# Properties predicted by machine learning for materials that may not exist

ML-r²SCAN run on Sr7Rh10 in #166 finished: vl = 3.95 km s⁻¹
ML-r2SCAN+U run on AgMnO2 in #12 finished: vl = 5.12 km s⁻¹
ML-r2SCAN+rVV10 run on C3H5KN2O5 in #58 finished: vl = 4.44 km s⁻¹
ML-r²SCAN run on Y3AlZn6GaRh6 in #111 finished: vl = 4.61 km s⁻¹